Surrogate-model predictions for real and hypothetical materials

ML-DFT (r2SCAN) run on Ag6H5Cl [C2/m] finished: hole mass = 0.7 m_e
ML-r2SCAN+U run on KCr2F6 [Pc] finished: electron effective mass = 8 m_e